At the ML-r2SCAN with HSE06 band edges level, the YIr/O-terminated diamond(110) metal-semiconductor junction (remark: this method failed a lab check) shows an n-type barrier height of 3.9 eV.
At the ML-r²SCAN level, Ti2GaAs [Cmcm] shows a B_0 of 122 GPa.